MnCrBi4O10 in P21; ML-DFT-r2SCAN; G 38 GPa
Ti<sub>33</sub>Y<sub>10</sub>Si<sub>3</sub>Ge<sub>18</sub> in I422; ML-DFT-r2SCAN; G 74 GPa
Ga<sub>3</sub>Sr<sub>3</sub>O<sub>8</sub> in P6<sub>3</sub>/mmc; ML-DFT-r2SCAN; G 44 GPa
SrZnAsF in P4/nmm; ML-r2SCAN+rVV10; G 36 GPa
PtNi<sub>2</sub>Sb<sub>6</sub> in P-31m; ML-DFT-r2SCAN; G 57 GPa
Ca9Mn2Si12Ge4O42 in Cc; ML-r2SCAN+U; G 54 GPa
PtIrLaSi<sub>2</sub> in I-4m2; ML-DFT-r2SCAN; G 79 GPa
KLa2ThAg2S2 in R-3m; ML-r2SCAN+rVV10; G 16 GPa
Zn<sub>3</sub>La<sub>2</sub>P in Imm2; ML-DFT-r2SCAN; G 39 GPa
AuBa<sub>2</sub>As<sub>2</sub> in C2/m; ML-r2SCAN+rVV10; G 27 GPa
CoSi2Ge in Cmce; ML-DFT-r2SCAN; G 80 GPa
CrTi<sub>2</sub>Ge<sub>6</sub> in C222; ML-DFT-r2SCAN; G 94 GPa
Au<sub>2</sub>AgMn in P4/mmm; ML-DFT-r2SCAN; G 31 GPa
Co6Ni2Pt3S10 in Pmm2; ML-r2SCAN+rVV10; G 42 GPa
In<sub>2</sub>ScY in P4/mmm; ML-DFT-r2SCAN; G 33 GPa
NiScBN in P4/nmm; ML-DFT-r2SCAN; G 117 GPa
ZnCa<sub>3</sub>P<sub>2</sub>Se<sub>8</sub> in P2<sub>1</sub>/c; ML-r2SCAN+rVV10; G 16 GPa
NOF<sub>6</sub>Bi in P1; ML-r2SCAN+rVV10; G 12 GPa
Sn<sub>5</sub>Ni<sub>2</sub> in Immm; ML-DFT-r2SCAN; G 35 GPa
TaHf<sub>2</sub>ScO<sub>8</sub> in P-1; ML-DFT-r2SCAN; G 100 GPa
AgInO<sub>5</sub>As in P-1; ML-DFT-r2SCAN; G 34 GPa
V<sub>2</sub>MgCaO<sub>4</sub> in R-3m; ML-r2SCAN+U+rVV10; G 107 GPa
BaTi12S16 in I4/mmm; ML-r2SCAN+rVV10; G 59 GPa
PdIrRhTa in Pmmm; ML-DFT-r2SCAN; G 148 GPa